# Neural-network predictions for real and hypothetical materials

Co2OCl5 (Pc) by ML-r²SCAN+U => volume 23.2 Å³ per atom
tetragonal Mn₂La₃C (I4/mmm) by ML-DFT (r2SCAN) => volume 25.7 Å³ per atom
orthorhombic Na₁₅Ir₃Pd₃IO₁₉ (Ibam) by ML-DFT (r2SCAN) => volume 12.8 Å³ per atom
tetragonal NiTiPd₂ (P4/mmm) by ML-DFT (r2SCAN) => volume 13.6 Å³ per atom
SrSnSi3O9 (P-6c2) by ML-hybrid DFT (HSE06) => volume 13.5 Å³ per atom
hexagonal MgScTiGa (P-6m2) by ML-DFT (r2SCAN) => volume 19.2 Å³ per atom
AgAuSe (P21) by ML-r²SCAN+rVV10 => volume 22.0 Å³ per atom
monoclinic CuGeFeO₃ (P2₁/m) by ML-DFT (r2SCAN) => volume 12.5 Å³ per atom
Ir2Ni3 (P-4c2) by ML-DFT (r2SCAN) => volume 12.2 Å³ per atom
cubic K₂NpBr₆ (Fm-3m) by ML-r²SCAN+rVV10 => volume 35.3 Å³ per atom
monoclinic Zr₃Se₂S₂ (C2/m) by ML-DFT (r2SCAN) => volume 21.8 Å³ per atom
orthorhombic ZrMgSi₂ (Cmcm) by ML-DFT (r2SCAN) => volume 17.6 Å³ per atom
trigonal FrRbTiF₆ (P312) by ML-DFT (r2SCAN) => volume 22.0 Å³ per atom
Sc2GeSe5 (C2/c) by ML-hybrid DFT (HSE06) => volume 25.5 Å³ per atom
Mg2Sb3Si (Pmc21) by ML-DFT (r2SCAN) => volume 29.8 Å³ per atom
tetragonal K₂MgBr₂Cl₂ (I4/mmm) by ML-DFT (r2SCAN) => volume 28.9 Å³ per atom